Estimates from a network trained on simulations for possibly hypothetical materials (not simulated directly).

crystal, symmetry, system, functional, result
ordered Cs0.2K0.8Br, Immm, temp. 300 K, ML-r2SCAN, lattice thermal conductivity without isotope scattering 0.85 W/m·K
LaHf2F2, P4/mbm, -, ML-r2SCAN, enthalpy of formation -2.00 eV atom⁻¹